Estimated by a model fitted to DFT

{"formula": "Im-3m Li(100)/I4/mcm Co2B(110)", "xc": "surrogate r2SCAN+rVV10", "work of separation [J/m²]": 2.93}
{"formula": "P4/mmm FePt(001)/P63/mmc Be(0001)", "xc": "surrogate r2SCAN+rVV10", "work of separation [J/m²]": 4.52}
{"formula": "Fm-3m Ag(110) on R-3m Ba2NF(10-14)", "xc": "surrogate r2SCAN+rVV10", "remark": "this method failed a lab check: work of separation", "work of separation [J/m²]": 1.14}
{"formula": "I4/mmm TiGa3(112)/Pnma SrCaSi(001)", "xc": "surrogate r2SCAN+rVV10", "remark": "this method failed a lab check: work of separation", "work of separation [J/m²]": 1.54}
{"formula": "Im-3m Cr(110) on Fddd TiGe2(111)", "xc": "surrogate r2SCAN+rVV10", "work of separation [J/m²]": 3.17}
{"formula": "Hf(0001) on GaPO4(01−12) (berlinite structure)", "xc": "surrogate r2SCAN+rVV10", "remark": "this method failed a lab check: a work of adhesion's change between two substrates", "work of separation [J/m²]": 2.59}
{"formula": "Im-3m Cr(100)/P-6m2 NbN(10-10)", "xc": "surrogate r2SCAN+rVV10", "work of separation [J/m²]": 4.28}
{"formula": "I4/mmm MoSi2(001)/R32 Ni3S2(10-11)", "xc": "surrogate r2SCAN+rVV10", "work of separation [J/m²]": 2.09}
{"formula": "R3m NiS(02-21)/P4/mmm PdHg(110)", "xc": "surrogate r2SCAN+rVV10", "work of separation [J/m²]": 1.35}
{"formula": "Pnma SrRuO3(100)/Pm-3m HfRu(110)", "xc": "surrogate r2SCAN+rVV10", "work of separation [J/m²]": 3.48}
{"formula": "Fm-3m InTe(111) on P6/mmm NbAu2(11-20)", "xc": "surrogate r2SCAN+rVV10", "work of separation [J/m²]": 1.79}
{"formula": "Fm-3m PmPo(100)/P-3m1 MgO2H2(0001)", "xc": "surrogate r2SCAN+rVV10", "remark": "this method failed a lab check: work of separation", "work of separation [J/m²]": 0.37}
{"formula": "Sc(0001) on NbO(110) (niobium monoxide structure)", "xc": "surrogate r2SCAN+rVV10", "remark": "this method has passed no lab check, and failed one on pairs that react", "work of separation [J/m²]": 3.84}
{"formula": "P63mc Ru7B3(0001)/P-3m1 BaMg2P2(0001)", "xc": "surrogate r2SCAN+rVV10", "remark": "this method failed a lab check: work of separation", "work of separation [J/m²]": 2.88}
{"formula": "P-3m1 Ni2In3(01-11)/P4/nmm BaHI(001)", "xc": "surrogate r2SCAN+rVV10", "remark": "this method failed a lab check: work of separation", "work of separation [J/m²]": 0.29}
{"formula": "I-42d CuAlSe2(101)/I-42d ZnGeP2(101)", "xc": "surrogate r2SCAN+rVV10", "work of separation [J/m²]": 1.37}